Estimated by a model fitted to DFT

estimated r2SCAN+rVV10 gives HfSi(001) grown on Pd20Te7(11-20) a W_sep of 3.26 J/m².